Machine-learning estimates, not calculations

We ran estimated r2SCAN+rVV10 on Fm-3m LiI(110) on P21/m HfSe3(10-1) and found that its work of interfacial separation is 0.3 J/m2.
When MAX-phase V$_{2}$GaC(10-10)/cubic InP(110) is calculated with estimated r2SCAN+rVV10 (remark: this method failed a lab check: work of separation), the work of interfacial separation is 1.1 J/m2.
We ran estimated r2SCAN+rVV10 on P63/mmc Os(10-10) on P21/c NdSe2(100) (remark: this method failed a lab check: work of separation) and found that its work of interfacial separation is 2.3 J/m2.
When orthorhombic Ru$_{5}$Si$_{3}$(010)/hexagonal Ti$_{2}$AlC(0001) is calculated with estimated r2SCAN+rVV10, the work of interfacial separation is 5.1 J/m2.